- C16H30Br2O4 (space group C2): ML-r²SCAN+rVV10 bulk modulus 11 GPa
- LaMg2O6Sb (space group I-4): ML-r2SCAN meta-GGA bulk modulus 133 GPa
- Co(0001)/Nb2C(01−12) (anti-CdI2 type) interface: ML-r²SCAN+rVV10 (remark: this method failed a lab check) work of separation 3.7 J/m²
- CaCu10Mg(120) slab (space group Pmmm): ML-r2SCAN meta-GGA surface energy 1.4 J/m2
- Pna21 CdP2(100) on Pnnm RuAs2(101): ML-r²SCAN+rVV10 with HSE06 band edges valence offset (film less substrate) -0.5 eV
- a-SiO2–Ti3Lu interface: ML-r2SCAN meta-GGA (remark: a learned potential made the glass; this method failed a lab check) effective work function 3.4 eV
- Pd2Ga on diamond(110): ML-r²SCAN with HSE06 band edges (remark: this method failed a lab check) electron barrier 4.1 eV
- Ag(001)/MgF2(101) (rutile type) interface: ML-r²SCAN+rVV10 (remark: this method failed a lab check) work of separation 0.5 J/m²
- non-crystalline B15.3Hf13.4Ti9.6O46.8N14.8: ML-r²SCAN with HSE06's shift (remark: a learned potential made the glass; this method failed a lab check) estimated Tauc gap 3.6 eV
- Co5Hf2Rb10S20Ti3 (space group Fddd): ML-r²SCAN+rVV10 formation energy -1.4 eV/atom
- AlCr8Fe7O45Y14 (space group P-1): ML-r²SCAN+U (remark: without LO-TO splitting) highest zone-center phonon 709 cm-1
- amorphous Ti48Nb21La20Ta11 oxide: ML-r²SCAN+rVV10 (remark: a learned potential made the glass) formation energy -3.3 eV/atom